A fitted model's guesses for known or invented materials (not calculations):

Calculations on Zn0.125Mg0.875S0.8125Te0.1875/ZnMgS (Zn content 43.75%) (substrate: GaAs0.875P0.125(001)) with ML-HSE06 + spin-orbit coupling (remark: this method failed a lab check) yield a CBO (Zn0.4375Mg0.5625S relative to Zn0.125Mg0.875S0.8125Te0.1875) of -0.08 eV.

With ML-HSE06 + spin-orbit coupling, we obtain for Al0.125Ga0.875As0.5625Sb0.4375/GaAsSb (Sb content 93.75%) (substrate: AlAs0.5625Sb0.4375(001)) (remark: this method failed a lab check) a CBO (GaAs0.0625Sb0.9375 relative to Al0.125Ga0.875As0.5625Sb0.4375) of 0.29 eV.

With ML-HSE06 + spin-orbit coupling, we obtain for ZnMgSe (Zn content 75%)/ZnMgSe (Zn content 18.75%) (substrate: ZnSe(001)) (remark: this method failed a lab check) a CBO (Zn0.1875Mg0.8125Se relative to Zn0.75Mg0.25Se) of 0.22 eV.

With ML-HSE06 + spin-orbit coupling, we obtain for In0.375Ga0.625As0.875Sb0.125/In0.875Al0.0625Ga0.0625As (substrate: In0.5Ga0.5As(001)) (remark: this method failed a lab check) a CBO (In0.875Al0.0625Ga0.0625As relative to In0.375Ga0.625As0.875Sb0.125) of -0.12 eV.

Calculations on InAs/InAlAs (In content 62.5%) (substrate: GaSb(001)) with ML-HSE06 + spin-orbit coupling (remark: this method failed a lab check) yield a CBO (In0.625Al0.375As relative to InAs) of 0.47 eV.

Calculations on InGaP (In content 56.25%)/Al0.375Ga0.625As0.9375Sb0.0625 (substrate: In0.125Ga0.875As(001)) with ML-HSE06 + spin-orbit coupling (remark: this method failed a lab check) yield a CBO (Al0.375Ga0.625As0.9375Sb0.0625 relative to In0.5625Ga0.4375P) of 0.16 eV.

Calculations on InAs/In0.375Al0.625As0.8125Sb0.1875 on InP(001) with ML-HSE06 + spin-orbit coupling (remark: this method failed a lab check) yield a CBO (In0.375Al0.625As0.8125Sb0.1875 relative to InAs) of 0.88 eV.

Calculations on In0.375Al0.4375Ga0.1875As/AlAs0.375Sb0.625 on InP(110) with ML-HSE06 + spin-orbit coupling (remark: this method failed a lab check) yield a CBO (AlAs0.375Sb0.625 relative to In0.375Al0.4375Ga0.1875As) of 0.40 eV.